Crystal, Space group, System, Theory, Remark, (+/0) defect level above the top of the valence band [eV]
AgHg2AlTe4, #143, point defect Al_Hg, ML-r2SCAN+rVV10 with HSE06 band edges, further charges may be stable, 1.00
La3Cu3Sb4, #220, point defect Cu_i, ML-r2SCAN+rVV10 with HSE06 band edges, further charges may be stable, 0.56
La3SbS6, #36, point defect Sb_La, ML-DD-RSH-CAM, further charges may be stable, 0.51
Ca5Bi3F, I4/mcm, Ce on Ca's site, ML-HSE, further charges may be stable, 0.21